Estimated by a model fitted to DFT

crystal; space group; case; theory; remark; result
m-HfO2; -; In-As pair (In_Hf–As_Hf); surrogate hybrid DFT (HSE06); shallow levels aren't counted; transition level below conduction band (-2/-4) 0.65 eV
3C-SiC; -; diffusion of interstitial Ta, q=+2; ML-estimated DFT (r2SCAN); -; migration barrier 1.84 eV
α-Al2O3; R-3c, #167; Na-N pair (Na_Al–N_O); surrogate hybrid DFT (HSE06); -; binding energy (positive if they attract) (N_O(-1) + Na_Al(-2) → N_O–Na_Al(-3)) -1.5 eV